Formula  Method  Remark  Result
MgAs4(101) [P4_12_12] grown on InGaAs2(001) [P-4m2] [zincblende (100)]  ML-r2SCAN+rVV10 with HSE06 band edges  -  band offset CBM(MgAs4) − CBM(InGaAs2) 0.52 eV
NbBO4(110) [I4_1/amd] grown on SiO2(01-11) [P3_221], coincidence cell 4  ML-r2SCAN+rVV10 with HSE06 band edges  -  band offset CBM(NbBO4) − CBM(SiO2) -3.50 eV
La2Zr2O7(110) [Fd-3m] grown on BaTiO3(11-20) [R3m]  ML-r2SCAN+rVV10 with HSE06 band edges  -  band offset CBM(La2Zr2O7) − CBM(BaTiO3) 1.95 eV
CeO2(110) [Fm-3m] grown on SiC2N4(100) [Pn-3m]  ML-r2SCAN+rVV10 with HSE06 band edges  -  band offset CBM(CeO2) − CBM(SiC2N4) -2.54 eV
MgB9N(0001) [R-3m] grown on Ba3Nb2O8(0001) [R-3m]  ML-r2SCAN+rVV10 with HSE06 band edges  -  band offset CBM(MgB9N) − CBM(Ba3Nb2O8) -0.29 eV
DyCl3(001) [Cmcm] grown on BaBiO3(001) [C2/m]  ML-r2SCAN+rVV10 with HSE06 band edges  4f levels left out  band offset CBM(DyCl3) − CBM(BaBiO3) 0.89 eV
Cu3TaS4(100) [P-43m] grown on Zn3Mo2O9(10-2) [P2_1/m]  ML-r2SCAN+rVV10 with HSE06 band edges  -  band offset CBM(Cu3TaS4) − CBM(Zn3Mo2O9) 0.02 eV
Pnma PbBi2S4(001) on R-3c RhF3(01-12)  ML-r2SCAN+rVV10 with HSE06 band edges  -  band offset CBM(PbBi2S4) − CBM(RhF3) -1.03 eV
HfO2(110) [Fm-3m] grown on WS2(0001) [P6_3/mmc]  ML-r2SCAN+rVV10 with HSE06 band edges  -  band offset CBM(HfO2) − CBM(WS2) 2.93 eV
Ca4Al6O13(100) [I-43m] grown on Bi2In4S9(100) [P2_1/m]  ML-r2SCAN+rVV10 with HSE06 band edges  -  band offset CBM(Ca4Al6O13) − CBM(Bi2In4S9) 2.50 eV
Ba2ZrO4(001) [I4/mmm] grown on CaMg2Sb2(10-11) [P-3m1]  ML-r2SCAN+rVV10 with HSE06 band edges  -  band offset CBM(Ba2ZrO4) − CBM(CaMg2Sb2) 0.25 eV
Cu2ZnGeTe4(001) [I-4] grown on RbNdO2(10-14) [R-3m]  ML-r2SCAN+rVV10 with HSE06 band edges  4f levels left out  band offset CBM(Cu2ZnGeTe4) − CBM(RbNdO2) -2.47 eV
P42/mnm ZnSb2O6(100) on I-42d CuGaSe2(101)  ML-r2SCAN+rVV10 with HSE06 band edges  -  band offset CBM(ZnSb2O6) − CBM(CuGaSe2) -1.24 eV
P2/c NiWO4(010) on Fm-3m SnTe(100)  ML-r2SCAN+rVV10 with HSE06 band edges  -  band offset CBM(NiWO4) − CBM(SnTe) 0.57 eV
R-3c LaAlO3(11-20) on Pbca PdSe2(001)  ML-r2SCAN+rVV10 with HSE06 band edges  -  band offset CBM(LaAlO3) − CBM(PdSe2) 2.32 eV
Pmmm KAuO2(011) on R-3c AlF3(0001)  ML-r2SCAN+rVV10 with HSE06 band edges  -  band offset CBM(KAuO2) − CBM(AlF3) -2.42 eV
RbF(100) [Fm-3m] grown on LaVO4(010) [P2_1/c]  ML-r2SCAN+rVV10 with HSE06 band edges  -  band offset CBM(RbF) − CBM(LaVO4) 1.58 eV
Ag3AsS4(110) [Pmn2_1] grown on CdTe(111)B [F-43m]  ML-r2SCAN+rVV10 with HSE06 band edges  -  band offset CBM(Ag3AsS4) − CBM(CdTe) -0.33 eV
F-43m AlP(111)A on Ibam SiSe2(100)  ML-r2SCAN+rVV10 with HSE06 band edges  -  band offset CBM(AlP) − CBM(SiSe2) 0.79 eV
CdF2(111) [Fm-3m] grown on LaOCl(001) [P4/nmm], coincidence cell 2  ML-r2SCAN+rVV10 with HSE06 band edges  -  band offset CBM(CdF2) − CBM(LaOCl) -2.15 eV
ZnO(11-20) [P6_3mc] grown on Si(111) [Fd-3m]  ML-r2SCAN+rVV10 with HSE06 band edges  -  band offset CBM(ZnO) − CBM(Si) -0.67 eV
Ba3In2O6(001) [I4/mmm] grown on CuAlTe2(001) [I-42d]  ML-r2SCAN+rVV10 with HSE06 band edges  -  band offset CBM(Ba3In2O6) − CBM(CuAlTe2) -0.26 eV
P4/mmm K2PdCl4(111) on Fm-3m Xe(100)  ML-r2SCAN+rVV10 with HSE06 band edges  -  band offset CBM(K2PdCl4) − CBM(Xe) -3.01 eV
PbI2(0001) [P6_3mc] [4H polytype] grown on TbVO4(100) [I4_1/amd]  ML-r2SCAN+rVV10 with HSE06 band edges  4f levels left out  band offset CBM(PbI2) − CBM(TbVO4) -0.16 eV
NaBr(100) [Fm-3m] grown on Sr2SnS4(010) [Ama2], coincidence cell 2  ML-r2SCAN+rVV10 with HSE06 band edges  -  band offset CBM(NaBr) − CBM(Sr2SnS4) 0.49 eV
P212121 BaSiO3(001) on I41/amd HfSiO4(101)  ML-r2SCAN+rVV10 with HSE06 band edges  -  band offset CBM(BaSiO3) − CBM(HfSiO4) -0.98 eV
Cu2HgGeS4(001) [I-42m] grown on PbTiO3(100) [P4mm]  ML-r2SCAN+rVV10 with HSE06 band edges  -  band offset CBM(Cu2HgGeS4) − CBM(PbTiO3) -1.08 eV
NaH(100) [Fm-3m] grown on CaZrO3(010) [Pnma]  ML-r2SCAN+rVV10 with HSE06 band edges  -  band offset CBM(NaH) − CBM(CaZrO3) 0.02 eV
P42/nmc ZrO2(001) on P21/c Ag2SiS3(001)  ML-r2SCAN+rVV10 with HSE06 band edges  -  band offset CBM(ZrO2) − CBM(Ag2SiS3) 0.44 eV
Pnma GeSe(001) on I-42d AgAlTe2(101)  ML-r2SCAN+rVV10 with HSE06 band edges  -  band offset CBM(GeSe) − CBM(AgAlTe2) -0.30 eV
C2/c PaCl5(110) on Fd-3m Si(111)  ML-r2SCAN+rVV10 with HSE06 band edges  -  band offset CBM(PaCl5) − CBM(Si) 0.08 eV
Pbcm PbO(100) on P-3m1 NiMg2N2(0001)  ML-r2SCAN+rVV10 with HSE06 band edges  -  band offset CBM(PbO) − CBM(NiMg2N2) -0.88 eV